# A fitted model's guesses for possibly hypothetical materials

According to ML-r2SCAN+rVV10 with HSE06 band edges, the La (0001) (P6_3/mmc)/AlF3 (11-20) (R-3c) contact (remark: this method failed a lab check) has an n-type Schottky barrier of 2.3 eV.

According to ML-r2SCAN+rVV10 with HSE06 band edges, the Si (111) (Fm-3m)/Si (111) (Fd-3m) contact (remark: this method failed a lab check) has an n-type Schottky barrier of 0.6 eV.

At the ML-r2SCAN+rVV10 with HSE06 band edges level, P-3m1 PtSe2(0001) on F-43m BP(110) (remark: this method failed a lab check) shows an n-type Schottky barrier of 1.0 eV.

At the ML-r2SCAN+rVV10 with HSE06 band edges level, the Ag (100) (Fm-3m)/LaOF (001) (P4/nmm) contact (remark: this method failed a lab check) shows an n-type Schottky barrier of 3.4 eV.

At the ML-r2SCAN+rVV10 with HSE06 band edges level, the HoHg (100) (Pm-3m)/MgS (100) (Fm-3m) contact (remark: this method failed a lab check; 4f levels left out) shows an n-type Schottky barrier of 0.3 eV.

According to ML-r2SCAN+rVV10 with HSE06 band edges, the PdTe (10-10) (P6_3/mmc)/ZnGa2O4 (100) (Fd-3m) contact, lattice match 2 (remark: this method failed a lab check) has an n-type Schottky barrier of 0.7 eV.

According to ML-r2SCAN+rVV10 with HSE06 band edges, the VRh3 (100) (Pm-3m)/Ge2HfN4 (100) (Aea2) contact (remark: this method failed a lab check) has an n-type Schottky barrier of 1.4 eV.

At the ML-r2SCAN+rVV10 with HSE06 band edges level, the Ru7B3 (0001) (P6_3mc)/Al2O3 (100) (C2/m) contact (remark: this method failed a lab check) shows an n-type Schottky barrier of 2.4 eV.

At the ML-r2SCAN+rVV10 with HSE06 band edges level, P4/mmm TiAlN2(001) [rock salt (100)] on I4/mmm Ba3In2O6(001) (remark: this method failed a lab check) shows an n-type Schottky barrier of -0.4 eV.

According to ML-r2SCAN+rVV10 with HSE06 band edges, the SrPd2 (110) (Fd-3m)/FeS2 (100) (Pa-3) contact (remark: this method failed a lab check) has an n-type Schottky barrier of 0.5 eV.

According to ML-r2SCAN+rVV10 with HSE06 band edges, the Al (111) (Fm-3m)/GaGeTe (0001) (R-3m) contact (remark: this method failed a lab check) has an n-type Schottky barrier of 0.3 eV.

According to ML-r2SCAN+rVV10 with HSE06 band edges, the HfN (100) (Fm-3m)/LaSb5O12 (10-14) (R-3m) contact (remark: this method failed a lab check) has an n-type Schottky barrier of 1.0 eV.

At the ML-r2SCAN+rVV10 with HSE06 band edges level, Im-3m W(111) on Fd-3m C(110), fit 2 (remark: this method failed a lab check) shows an n-type Schottky barrier of 4.2 eV.

At the ML-r2SCAN+rVV10 with HSE06 band edges level, the Rh (110) (Fm-3m)/AgAlO2 (10-10) (P6_3/mmc) contact (remark: this method failed a lab check) shows an n-type Schottky barrier of 1.0 eV.

According to ML-r2SCAN+rVV10 with HSE06 band edges, the TaAs (001) (I4_1md)/Al2O3 (100) (C2/m) contact (remark: this method failed a lab check) has an n-type Schottky barrier of 1.5 eV.

According to ML-r2SCAN+rVV10 with HSE06 band edges, the ZrW2 (111) (Fd-3m)/BaZrO3 (100) (Pm-3m) contact (remark: this method failed a lab check) has an n-type Schottky barrier of 0.9 eV.